| crystal | space group | case | theory | result |
|---|---|---|---|---|
| ScPt2Si | P4/mmm | (111) surface | ML-r2SCAN | surface energy 1.18 J/m² |
| tetragonal BiAg6AsS8 | P-42m, no. 111 | neutral silver vacancy defect, Ag-rich conditions | ML-r²SCAN+rVV10 | defect formation energy 0.52 eV |